Properties predicted by machine learning for known or invented materials (not first-principles results).

Ba3IrO5 in P21/c was studied in ML-DFT (r2SCAN), where its ε∞ (r2SCAN) equals 6.0.
Within ML-hybrid DFT (HSE06), Pb5HfSi4O15 in P1 is found to have a clamped-ion dielectric permittivity ε(∞) of 3.8.
InCrWO6 in P-31c was studied in ML-r2SCAN+U and HSE06, where its clamped-ion dielectric permittivity ε(∞) equals 4.9.
HfSn7O16 in Fmmm was studied in ML-DFT (r2SCAN), where its ε∞ (r2SCAN) equals 4.2.